Estimates, from a fitted model

# ML-estimated melting temperature [kelvin]; ML-estimated enthalpy of formation [eV/atom]; ML-estimated Debye θ [kelvins]
RhBe 2200, -0.59, 538
Mn0.93S0.3Sb0.7 1200, -0.42, 249
EuB2 2200, -0.45, 434
IrI3 (No. 12) 820, -0.22, 125
CoNd2BaTe5 (No. 140) 1500, -1.40, 188
Gd0.2Tb0.8Br3 930, -2.18, 150
IrRb2I6 790, -0.86, 103
NbBe2H9 590, 0.02, 472
Sn2Ni (No. 140) 990, -0.24, 250
ErMn5Si2Ge 1600, -0.45, 433
BiTm3I12 920, -1.20, 112
Ru0.97Au0.03 2400, 0.03, 523
VSiAu 1500, -0.27, 316
Tl2Yb 1000, -0.38, 137
Sn2Tl2Ca3Te6S6 940, -0.85, 180
CrSiAu 1300, -0.14, 290
Hf2C3Br2N6 1100, -0.64, 221
GdTlPd0.3Pt0.7 1500, -0.81, 177
SnCdEuS4 (No. 40) 1300, -1.17, 222
Na2Se3 650, -0.77, 201
IIn3 510, -0.28, 123
Sn3Cu3PF23 720, -2.42, 262
Si0.25Ge3.758P2.92 910, -0.10, 344
Ag8Si 1100, 0.02, 215